# ML estimates

[an ML model of the study of a defect (r²SCAN+rVV10, against HSE06's band edges)] tetragonal AgCuInGaTe4 (I-4), interstitial H (H_i) (remark: further charges may be stable): ΔHf of the defect at EF = E_VBM + Eg/2 in its most favorable growth limit = 1.88 eV
[ML-r²SCAN with HSE06 band edges] BAs (R-3m), interstitial H, in the growth that favours it most (remark: further charges may be stable): defect formation energy E^f for a mid-gap Fermi level = 2.59 eV